Estimates, from a fitted model

Ni0.75Co0.25C0.98 is characterized by an ML-estimated highest optical mode frequency of 821 cm-1.
The reference value for the ML-estimated c lattice parameter of ScAl3Au [I4mm] is 14.84 ångströms.